{"compound": "Ti alloyed with As (T = 550 K)", "method": "ML-r2SCAN", "grain-boundary segregation free energy ΔG_seg [eV]": -0.5}
{"compound": "Cu alloyed with Sr (T = 850 K)", "method": "ML-r2SCAN", "grain-boundary segregation free energy ΔG_seg [eV]": -1.9}
{"compound": "Rh alloyed with Hg (T = 800 K)", "method": "ML-r2SCAN", "grain-boundary segregation free energy ΔG_seg [eV]": -0.7}
{"compound": "P in Co at 600 K", "method": "ML-r2SCAN", "grain-boundary segregation free energy ΔG_seg [eV]": -0.9}
{"compound": "Cu alloyed with Mn (T = 800 K)", "method": "ML-r2SCAN", "grain-boundary segregation free energy ΔG_seg [eV]": -0.2}
{"compound": "Ca in Mo at 900 K", "method": "ML-r2SCAN", "grain-boundary segregation free energy ΔG_seg [eV]": -1.4}
{"compound": "N in Ru at 750 K", "method": "ML-r2SCAN", "grain-boundary segregation free energy ΔG_seg [eV]": -1.1}
{"compound": "Ti alloyed with Cr (T = 550 K)", "method": "ML-r2SCAN", "grain-boundary segregation free energy ΔG_seg [eV]": -0.2}